A fitted model's guesses for possibly hypothetical materials

Calculations on amorphous Ge13Si17Te70 with ML-r2SCAN+rVV10 (remark: a learned potential made the glass) yield a tensile modulus of 18.4 GPa.
With ML-HSE06+SOC, we obtain for an InGaAs (In fraction 0.875)/AlSb heterostructure (substrate: InP(110)) (remark: this method failed a lab check) a barrier height for electrons going from In0.875Ga0.125As to AlSb of 0.83 eV.
Calculations on amorphous Sb61Ta39 oxide with ML-r²SCAN (remark: a learned potential made the glass) yield an energy of formation of -2.16 eV/atom.
With ML-r²SCAN, we obtain for RbDyPd6O8 in Pm-3 a formation energy per atom of -1.21 eV/atom.
With ML-r²SCAN, we obtain for RbHf2(AsO4)3 in Fmm2 a formation energy per atom of -2.29 eV/atom.
Calculations on an AlAsP (P fraction 0.8125)/GaAsP (P fraction 0.5) heterostructure (substrate: GaSb(001)) with ML-HSE06+SOC (remark: this method failed a lab check) yield a barrier height for electrons going from AlAs0.1875P0.8125 to GaAs0.5P0.5 of -0.03 eV.
Calculations on a neutral Sc vacancy defect in ScHfN2 in P63/mmc (in the scandium-rich limit) with ML-r²SCAN yield a formation energy of 3.44 eV.
Calculations on Zr3Si4SbTe in Amm2 with ML-r²SCAN yield a bulk elastic modulus of 106 GPa.
Calculations on Be2Al4Ga2CuGe4N13 in Cmm2 with ML-HSE06 yield a predicted energy gap of 2.85 eV.
Calculations on the ilmenite-type CaSnO3(10-14)/cubic InP(100) interface with ML-r2SCAN+rVV10 with HSE06 band edges yield a barrier height for holes going from CaSnO3 to InP of -2.93 eV.
Calculations on Sr2CaV2O8 in R-3m with ML-r²SCAN (remark: without LO-TO splitting) yield a highest-frequency Γ mode without LO–TO splitting of 907 cm^-1.
Calculations on glassy Se-Si-As-S (36 at.% Si, 14 at.% As and 13 at.% S, balance Se) with ML-HSE06 (remark: a learned potential made the glass) yield a predicted Eg (without band tails) of 2.64 eV.